We used a machine-learned model to estimate what the named method would give for every value below; these are not calculations or measurements. Some random noise has been added.

ML-predicted HSE06 pair binding strength (energy by which the neutral pair lies below its separate neutral constituents) for interstitial Pd directly beside As at a site normally held by Ge in germanium: 0.3 eV.
System: a layer of W(110) on a substrate of CrB-type NbB(010) with S at a coverage of 0.83 ML sandwiched between them (remark: this method has passed no lab check, and failed one on pairs that react); functional: ML-predicted r2SCAN+rVV10; relaxed interfacial work of separation: 2.4 J/m².
The ML-predicted r2SCAN prediction for the interfacial dopant segregation energy of substitutional Al on the Si site at the interface between Cr3Ga and Si(111) (remark: an idealized interface) is -1.48 eV.
The ML-predicted r2SCAN functional places the interfacial segregation energy (energy at the preferred interface site, taking the semiconductor interior as zero) for IrO2 (rutile type) on Si(110) with interstitial Na at the interface (remark: an idealized interface) at -2.84 eV.
The ML-predicted HSE06 functional places the neutral-state binding energy for the first-neighbour pair formed by a single Re atom replacing Zn and one Hf atom in place of a host Zn atom in zinc-blende ZnS at 1.8 eV.
Q: What is the ML-predicted HSE06 neutral-state binding energy for the As-on-Ge substitution adjacent to Zr substituting for Ge in germanium? A: about 1.40 eV.
